Machine-learning estimates, not calculations

{"formula": "P-3m1 Co2AlSi2(01-11) on Pm-3m TaIr3(100)", "xc": "surrogate r2SCAN+rVV10", "work of interfacial separation [J/m2]": 5.34}
{"formula": "Pm-3m Pd3Sn(110) on a Pm-3m BaSnO3(110) substrate", "xc": "surrogate r2SCAN+rVV10", "remark": "this method failed a lab check: work of separation", "work of interfacial separation [J/m2]": 1.55}
{"formula": "Cmcm YSi(010) on C2/c CaGa4O7(20-1)", "xc": "surrogate r2SCAN+rVV10", "remark": "this method failed a lab check: work of separation", "work of interfacial separation [J/m2]": 2.38}
{"formula": "Pm-3m BaZrO3(110) on a P2/c InTaO4(110) substrate", "xc": "surrogate r2SCAN+rVV10", "work of interfacial separation [J/m2]": 1.94}
{"formula": "Cmmm Nb5B6(010) on P42/mnm IrO2(100)", "xc": "surrogate r2SCAN+rVV10", "work of interfacial separation [J/m2]": 5.35}
{"formula": "P63/mmc PtSb(10-10) on a Cmcm ZrSi2(021) substrate", "xc": "surrogate r2SCAN+rVV10", "work of interfacial separation [J/m2]": 1.78}
{"formula": "Fm-3m Al(110) on a R-3m PdCoO2(0001) substrate", "xc": "surrogate r2SCAN+rVV10", "work of interfacial separation [J/m2]": 4.94}
{"formula": "Mg(0001) coating on Li2O(110)", "xc": "surrogate r2SCAN+rVV10", "remark": "this method failed a lab check: a work of adhesion's change between two substrates", "work of separation (WoS) [J/m2]": 0.77}
{"formula": "Cmc21 Al4CO4(010) on a R-3m CuGaO2(01-12) substrate", "xc": "surrogate r2SCAN+rVV10", "work of interfacial separation [J/m2]": 1.03}
{"formula": "C2/m BaBiO3(10-1) on an Imma Zn2SnO4(010) [spinel (110)] substrate", "xc": "surrogate r2SCAN+rVV10", "work of interfacial separation [J/m2]": 1.64}
{"formula": "R-3m PtCoO2(0001) on I4/mmm Bi2O2Se(112)", "xc": "surrogate r2SCAN+rVV10", "remark": "this method failed a lab check: work of separation", "work of interfacial separation [J/m2]": 2.7}
{"formula": "Cmcm Nb2B3(010) on a P42/mnm ZnF2(110) substrate", "xc": "surrogate r2SCAN+rVV10", "remark": "this method failed a lab check: work of separation", "work of interfacial separation [J/m2]": 1.81}
{"formula": "Pm-3m YPd3(111) on a R3m BaTiO3(11-20) substrate", "xc": "surrogate r2SCAN+rVV10", "remark": "this method failed a lab check: work of separation", "work of interfacial separation [J/m2]": 1.38}
{"formula": "Pnnm CrB4(101) on Fm-3m RbF(100)", "xc": "surrogate r2SCAN+rVV10", "remark": "this method failed a lab check: work of separation", "work of interfacial separation [J/m2]": 0.44}
{"formula": "I4/mcm Nb5Si3(101) on a P63/mmc K3P(10-10) substrate", "xc": "surrogate r2SCAN+rVV10", "remark": "this method failed a lab check: work of separation", "work of interfacial separation [J/m2]": 1.25}
{"formula": "Fm-3m Cu(110) on P42/mnm MoO2(001)", "xc": "surrogate r2SCAN+rVV10", "work of interfacial separation [J/m2]": 1.98}
{"formula": "C2/m NbAs2(20-1) on Fm-3m Rb2Se(110)", "xc": "surrogate r2SCAN+rVV10", "remark": "this method failed a lab check: work of separation", "work of interfacial separation [J/m2]": 0.62}
{"formula": "Cmcm ScGe(001) on Pm-3m ScAl3(100)", "xc": "surrogate r2SCAN+rVV10", "work of interfacial separation [J/m2]": 1.94}
{"formula": "Fd-3m Pd13Te3(111) on a Pm-3m HoHg(111) substrate", "xc": "surrogate r2SCAN+rVV10", "work of interfacial separation [J/m2]": 3.82}
{"formula": "Pm-3m HfRu(110) on an I-42d ZnCN2(110) substrate", "xc": "surrogate r2SCAN+rVV10", "remark": "this method failed a lab check: work of separation", "work of interfacial separation [J/m2]": 1.58}
{"formula": "Cu(111) coating on HfC(110)", "xc": "surrogate r2SCAN+rVV10", "remark": "this method has passed no lab check, and failed one on pairs that react", "work of separation (WoS) [J/m2]": 3.62}
{"formula": "Pm-3m BaSnO3(110) on an I-42d AgAlS2(101) substrate", "xc": "surrogate r2SCAN+rVV10", "work of interfacial separation [J/m2]": 1.04}
{"formula": "Pm-3m SrHg(110) on a P63/mmc PtSn(10-10) substrate", "xc": "surrogate r2SCAN+rVV10", "work of interfacial separation [J/m2]": 1.94}
{"formula": "P63/mmc Tb(0001) on a Fm-3m YH2(110) substrate", "xc": "surrogate r2SCAN+rVV10", "work of interfacial separation [J/m2]": 2.08}
{"formula": "P42/mcm AgTaF6(001) on a P-421m BaS3(001) substrate", "xc": "surrogate r2SCAN+rVV10", "work of interfacial separation [J/m2]": 0.41}
{"formula": "I4/mcm CuAl2(101) on a Fm-3m Rh(100) substrate", "xc": "surrogate r2SCAN+rVV10", "work of interfacial separation [J/m2]": 4.89}
{"formula": "Fd-3m HfMo2(100) on I4/mmm Sr3Ti2O7(001)", "xc": "surrogate r2SCAN+rVV10", "remark": "this method failed a lab check: work of separation", "work of interfacial separation [J/m2]": 2.44}
{"formula": "I4/mmm Pa(110) on R-3m CuAlO2(11-20)", "xc": "surrogate r2SCAN+rVV10", "remark": "this method failed a lab check: work of separation", "work of interfacial separation [J/m2]": 2.37}
{"formula": "Fm-3m ScB12(110) on a R-3m RbDyO2(10-14) substrate", "xc": "surrogate r2SCAN+rVV10", "remark": "this method failed a lab check: work of separation", "work of interfacial separation [J/m2]": 1.73}
{"formula": "P312 SrGeTeO6(11-20) on a Pnma YAlO3(110) substrate", "xc": "surrogate r2SCAN+rVV10", "work of interfacial separation [J/m2]": 2.23}
{"formula": "I4/mmm TiGa3(112) on a C2/m Pt3Si(11-1) substrate", "xc": "surrogate r2SCAN+rVV10", "work of interfacial separation [J/m2]": 3.34}
{"formula": "P213 RhSi(110) on R-3m KNdTe2(10-14)", "xc": "surrogate r2SCAN+rVV10", "remark": "this method failed a lab check: work of separation", "work of interfacial separation [J/m2]": 0.9}